Approximate values from a learned model for materials that may not exist:

* In0.9375Ga0.0625As0.3125P0.6875/ZnS on GaAs(110): ML-HSE06+SOC (remark: this method failed a lab check) valence band offset (first layer relative to the second layer) 1.4 eV
* BeSnAsP (I212121), Sn on P's site: ML-DD-RSH-CAM (remark: further charges may be stable) (+/0) donor level above the valence band 0.2 eV
* orthorhombic Sn4Ta3 (Immm): ML-r²SCAN direction-averaged coefficient of linear thermal expansion (CLTE) at room temperature 10 10⁻⁶/K
* tetragonal MgCu2SiTe4(101) (I-42m), from the bulk band edges: ML-HSE ionization potential 5.5 eV